## SrSm2O4 (strontium samarium oxide) (space group Pnma), 300 K
ML-DFT-r2SCAN results
off-diagonal contribution to lattice thermal conductivity in percent: 16.7